Estimates for ideal, clean interfaces

According to ML-predicted r²SCAN+rVV10, CaF2(110) on KMgF3(110) has a W_sep of 0.78 J/m².
At the ML-predicted r²SCAN+rVV10 level, MoP(0001) on BiI3(01-12) (remark: this method failed a lab check: work of separation) shows a W_sep of 2.06 J/m².